Machine-learning estimates

ML-HSE06 + spin-orbit coupling gives the GaAs–In$_{0.4375}$Al$_{0.5625}$As$_{0.625}$P$_{0.375}$ heterointerface on a (001) InP substrate (remark: this method failed a lab check) a hole barrier from GaAs into In$_{0.4375}$Al$_{0.5625}$As$_{0.625}$P$_{0.375}$ of 0.55 eV. ML-HSE06 + spin-orbit coupling gives Al0.3125Ga0.6875N/Mg0.25Cd0.125Zn0.625O on GaN(0001) (remark: this method failed a lab check) a hole barrier from Al$_{0.3125}$Ga$_{0.6875}$N into Mg$_{0.25}$Cd$_{0.125}$Zn$_{0.625}$O of -0.13 eV. ML-HSE06 + spin-orbit coupling predicts that the In$_x$Ga$_{1-x}$P (x = 0.5)–AlAs$_{1-x}$P$_x$ (x = 0.0625) heterointerface on a (110) GaAs$_{0.875}$Sb$_{0.125}$ substrate (remark: this method failed a lab check) has a hole barrier from In$_{0.5}$Ga$_{0.5}$P into AlAs$_{0.9375}$P$_{0.0625}$ of 0.10 eV. ML-HSE06 + spin-orbit coupling gives the ZnSe$_{1-x}$Te$_x$ (x = 0.9375)–MgS$_{1-x}$Te$_x$ (x = 0.5625) heterointerface on a (110) GaSb substrate (remark: this method failed a lab check) a hole barrier from ZnSe$_{0.0625}$Te$_{0.9375}$ into MgS$_{0.4375}$Te$_{0.5625}$ of 0.91 eV. ML-HSE06 + spin-orbit coupling predicts that the Si$_{0.8125}$Ge$_{0.125}$Sn$_{0.0625}$–Hg$_x$Mg$_{1-x}$S (x = 0.6875) heterointerface on a (001) Hg$_{0.3125}$Cd$_{0.6875}$S substrate (remark: this method failed a lab check) has a hole barrier from Si$_{0.8125}$Ge$_{0.125}$Sn$_{0.0625}$ into Hg$_{0.6875}$Mg$_{0.3125}$S of 1.05 eV. ML-HSE06 + spin-orbit coupling predicts that In0.625Al0.375As/Hg0.3125Zn0.0625Cd0.625S on GaSb(001) (remark: this method failed a lab check) has a hole barrier from In$_{0.625}$Al$_{0.375}$As into Hg$_{0.3125}$Zn$_{0.0625}$Cd$_{0.625}$S of 0.76 eV. ML-HSE06 + spin-orbit coupling gives the Zn$_{0.1875}$Mg$_{0.8125}$Se$_{0.625}$Te$_{0.375}$–AlSb heterointerface on a (110) GaSb substrate (remark: this method failed a lab check) a hole barrier from Zn$_{0.1875}$Mg$_{0.8125}$Se$_{0.625}$Te$_{0.375}$ into AlSb of -1.57 eV. ML-HSE06 + spin-orbit coupling predicts that CdTe/Hg0.375Cd0.625S0.25Te0.75 on CdTe(001) (remark: this method failed a lab check) has a hole barrier from CdTe into Hg$_{0.375}$Cd$_{0.625}$S$_{0.25}$Te$_{0.75}$ of -0.12 eV. ML-HSE06 + spin-orbit coupling predicts that the MgSe$_{1-x}$Te$_x$ (x = 0.25)–ZnTe heterointerface on a (001) InP substrate (remark: this method failed a lab check) has a hole barrier from MgSe$_{0.75}$Te$_{0.25}$ into ZnTe of -1.25 eV. ML-HSE06 + spin-orbit coupling gives the Si–In$_{0.1875}$Ga$_{0.8125}$As$_{0.0625}$P$_{0.9375}$ heterointerface on a (001) Al$_{0.75}$Ga$_{0.25}$As substrate (remark: this method failed a lab check) a hole barrier from Si into In$_{0.1875}$Ga$_{0.8125}$As$_{0.0625}$P$_{0.9375}$ of 0.20 eV. ML-HSE06 + spin-orbit coupling predicts that the Si–Si$_{1-x}$Ge$_x$ (x = 0.21875) heterointerface on a (001) Si$_{0.03}$Ge$_{0.97}$ substrate (remark: this method failed a lab check) has a hole barrier from Si into Si$_{0.78125}$Ge$_{0.21875}$ of -0.10 eV. ML-HSE06 + spin-orbit coupling predicts that the Al$_{0.8125}$Ga$_{0.1875}$As$_{0.25}$Sb$_{0.75}$–In$_{0.1875}$Al$_{0.8125}$As$_{0.6875}$Sb$_{0.3125}$ heterointerface on a (110) InAs substrate (remark: this method failed a lab check) has a hole barrier from Al$_{0.8125}$Ga$_{0.1875}$As$_{0.25}$Sb$_{0.75}$ into In$_{0.1875}$Al$_{0.8125}$As$_{0.6875}$Sb$_{0.3125}$ of 0.17 eV. ML-HSE06 + spin-orbit coupling predicts that the GaAs$_{1-x}$P$_x$ (x = 0.5625)–GaAs heterointerface on a (001) In$_{0.75}$Al$_{0.25}$As substrate (remark: this method failed a lab check) has a hole barrier from GaAs$_{0.4375}$P$_{0.5625}$ into GaAs of -0.09 eV. ML-HSE06 + spin-orbit coupling gives the Ge–Si$_{1-x}$Ge$_x$ (x = 0.59375) heterointerface on a (001) Si$_{0.4375}$Ge$_{0.5625}$ substrate (remark: this method failed a lab check) a hole barrier from Ge into Si$_{0.40625}$Ge$_{0.59375}$ of 0.43 eV. ML-HSE06 + spin-orbit coupling predicts that the GaSb–In$_x$Al$_{1-x}$As (x = 0.5) heterointerface on a (001) InP substrate (remark: this method failed a lab check) has a hole barrier from GaSb into In$_{0.5}$Al$_{0.5}$As of 1.15 eV. ML-HSE06 + spin-orbit coupling gives Cd0.3125Mg0.6875S0.9375Se0.0625/AlP on GaAs(001) (remark: this method failed a lab check) a hole barrier from Cd$_{0.3125}$Mg$_{0.6875}$S$_{0.9375}$Se$_{0.0625}$ into AlP of -1.26 eV. ML-HSE06 + spin-orbit coupling gives Ge/In0.125Ga0.875As on Si(001) (remark: this method failed a lab check) a hole barrier from Ge into In$_{0.125}$Ga$_{0.875}$As of 0.53 eV. ML-HSE06 + spin-orbit coupling predicts that the In$_x$Al$_{1-x}$P (x = 0.5625)–AlAs heterointerface on a (001) In$_{0.8125}$Ga$_{0.1875}$P substrate (remark: this method failed a lab check) has a hole barrier from In$_{0.5625}$Al$_{0.4375}$P into AlAs of -0.18 eV. ML-HSE06 + spin-orbit coupling gives the GaP–GaP heterointerface on a (001) GaAs substrate (remark: this method failed a lab check) a hole barrier from the first layer into the second layer of 0.00 eV. ML-HSE06 + spin-orbit coupling gives CdS0.625Te0.375/Zn0.0625Cd0.9375Se on InAs(001) (remark: this method failed a lab check) a hole barrier from CdS$_{0.625}$Te$_{0.375}$ into Zn$_{0.0625}$Cd$_{0.9375}$Se of 0.31 eV. ML-HSE06 + spin-orbit coupling predicts that the Hg$_x$Mg$_{1-x}$S (x = 0.25)–Al$_{0.125}$Ga$_{0.875}$As$_{0.8125}$P$_{0.1875}$ heterointerface on a (001) AlAs substrate (remark: this method failed a lab check) has a hole barrier from Hg$_{0.25}$Mg$_{0.75}$S into Al$_{0.125}$Ga$_{0.875}$As$_{0.8125}$P$_{0.1875}$ of -1.67 eV. ML-HSE06 + spin-orbit coupling gives In0.75Ga0.25As0.6875P0.3125/In0.5625Al0.25Ga0.1875P on InP(110) (remark: this method failed a lab check) a hole barrier from In$_{0.75}$Ga$_{0.25}$As$_{0.6875}$P$_{0.3125}$ into In$_{0.5625}$Al$_{0.25}$Ga$_{0.1875}$P of 0.36 eV. ML-HSE06 + spin-orbit coupling gives the In$_{0.1875}$Al$_{0.625}$Ga$_{0.1875}$P–In$_{0.5}$Al$_{0.1875}$Ga$_{0.3125}$P heterointerface on a (001) GaAs substrate (remark: this method failed a lab check) a hole barrier from In$_{0.1875}$Al$_{0.625}$Ga$_{0.1875}$P into In$_{0.5}$Al$_{0.1875}$Ga$_{0.3125}$P of -0.15 eV. ML-HSE06 + spin-orbit coupling gives the In$_x$Al$_{1-x}$As (x = 0.4375)–In$_x$Al$_{1-x}$As (x = 0.1875) heterointerface on a (001) In$_{0.75}$Al$_{0.25}$P substrate (remark: this method failed a lab check) a hole barrier from In$_{0.4375}$Al$_{0.5625}$As into In$_{0.1875}$Al$_{0.8125}$As of 0.16 eV. ML-HSE06 + spin-orbit coupling predicts that the Al$_{0.5625}$Ga$_{0.4375}$As$_{0.625}$Sb$_{0.375}$–InP heterointerface on a (001) InP substrate (remark: this method failed a lab check) has a hole barrier from Al$_{0.5625}$Ga$_{0.4375}$As$_{0.625}$Sb$_{0.375}$ into InP of 0.56 eV. ML-HSE06 + spin-orbit coupling predicts that AlAs0.625P0.375/Al0.25Ga0.75As on GaAs0.9375P0.0625(001) (remark: this method failed a lab check) has a hole barrier from AlAs$_{0.625}$P$_{0.375}$ into Al$_{0.25}$Ga$_{0.75}$As of -0.59 eV. ML-HSE06 + spin-orbit coupling predicts that the In$_x$Al$_{1-x}$As (x = 0.5)–GaAs$_{1-x}$Sb$_x$ (x = 0.625) heterointerface on a (001) GaAs substrate (remark: this method failed a lab check) has a hole barrier from In$_{0.5}$Al$_{0.5}$As into GaAs$_{0.375}$Sb$_{0.625}$ of -0.92 eV. ML-HSE06 + spin-orbit coupling predicts that the AlAs$_{1-x}$P$_x$ (x = 0.9375)–In$_{0.5625}$Ga$_{0.4375}$As$_{0.5625}$P$_{0.4375}$ heterointerface on a (001) GaAs substrate (remark: this method failed a lab check) has a hole barrier from AlAs$_{0.0625}$P$_{0.9375}$ into In$_{0.5625}$Ga$_{0.4375}$As$_{0.5625}$P$_{0.4375}$ of -0.81 eV. ML-HSE06 + spin-orbit coupling gives In0.0625Ga0.9375P0.125Sb0.875/In0.1875Al0.8125As0.375Sb0.625 on Al0.875Ga0.125Sb(001) (remark: this method failed a lab check) a hole barrier from In$_{0.0625}$Ga$_{0.9375}$P$_{0.125}$Sb$_{0.875}$ into In$_{0.1875}$Al$_{0.8125}$As$_{0.375}$Sb$_{0.625}$ of 0.47 eV. ML-HSE06 + spin-orbit coupling gives the InAs–AlAs$_{1-x}$Sb$_x$ (x = 0.5625) heterointerface on a (110) Ge substrate (remark: this method failed a lab check) a hole barrier from InAs into AlAs$_{0.4375}$Sb$_{0.5625}$ of 0.09 eV. ML-HSE06 + spin-orbit coupling gives the Al$_x$Ga$_{1-x}$Sb (x = 0.5)–In$_x$Al$_{1-x}$P (x = 0.875) heterointerface on a (110) GaSb substrate (remark: this method failed a lab check) a hole barrier from Al$_{0.5}$Ga$_{0.5}$Sb into In$_{0.875}$Al$_{0.125}$P of 0.69 eV. ML-HSE06 + spin-orbit coupling gives the Al$_x$Ga$_{1-x}$As (x = 0.8125)–Al$_x$Ga$_{1-x}$As (x = 0.1875) heterointerface on a (110) InP substrate (remark: this method failed a lab check) a hole barrier from Al$_{0.8125}$Ga$_{0.1875}$As into Al$_{0.1875}$Ga$_{0.8125}$As of -0.34 eV.